Estimated by a model fitted to DFT

Compound, System, Method, Binding energy for N_O(-1) + v_Hf(-4) → N_O–v_Hf(-5) [eV]
baddeleyite-type HfO2, empty Hf lattice site and the N-on-O substitution on neighbouring sites, ML-predicted HSE06, -1.02